# Output of a DFT surrogate for known or invented materials (not first-principles results)

We ran ML-r²SCAN+rVV10 and r²SCAN on monoclinic InGaTe3 (Cc, No. 9) and found that its max. shear d coefficient is 9.4 pC/N. We ran ML-r2SCAN meta-GGA on cubic Li2AgP (F-43m, No. 216) and found that its max. shear d coefficient is 1.83 pC/N. When HgAl2Se4 (I-4) is calculated with ML-r2SCAN meta-GGA, the max. shear d coefficient is 10.3 pC/N. When trigonal LuCoSeO6 (P312, No. 149) is calculated with ML-r²SCAN+U, the max. shear d coefficient is 3.27 pC/N. We ran ML-r²SCAN+rVV10 and r²SCAN on monoclinic CaCd2Se3 (Cc, No. 9) and found that its max. shear d coefficient is 25.3 pC/N. When rhombohedral Co3O3(PO4) (R3m, No. 160) is calculated with ML-r2SCAN meta-GGA, the max. shear d coefficient is 12.8 pC/N. We ran ML-r²SCAN+rVV10 and r²SCAN on Sr2SiS4 (Ama2) and found that its max. shear d coefficient is 32.2 pC/N. When SrBaZnN2 (I4mm) is calculated with ML-r2SCAN meta-GGA, the max. shear d coefficient is 10.7 pC/N. When monoclinic Pd(IO3)2 (P2_1, No. 4) is calculated with ML-r²SCAN+rVV10 and r²SCAN, the max. shear d coefficient is 44 pC/N. When triclinic ZnAl2SeS3 (P1, No. 1) is calculated with ML-r2SCAN meta-GGA, the max. shear d coefficient is 4.2 pC/N. We ran ML-r2SCAN meta-GGA on trigonal CdTaAsO6 (P312, No. 149) and found that its max. shear d coefficient is 8.7 pC/N. We ran ML-r²SCAN+rVV10 and r²SCAN on Ac2Te3 (Cc) and found that its max. shear d coefficient is 17.5 pC/N. We ran ML-r2SCAN meta-GGA on rhombohedral LaYO3 (R3c, No. 161) and found that its max. shear d coefficient is 12.0 pC/N. We ran ML-r²SCAN+U and HSE06 on triclinic AlNb7V7AsO32 (P1, No. 1) and found that its max. shear d coefficient is 9.9 pC/N. We ran ML-r2SCAN meta-GGA on rhombohedral SrMg3(CO3)4 (R32, No. 155) and found that its max. shear d coefficient is 14.8 pC/N. When trigonal Al7Si4As7 (P3m1, No. 156) is calculated with ML-r²SCAN+rVV10 and r²SCAN, the max. shear d coefficient is 0.88 pC/N.